| Compound | Space group | Functional | Predicted band gap [eV] |
|---|---|---|---|
| Ca1 Ni3 Zn2 | Cmmm, #65 | ML-r²SCAN | 0.0 |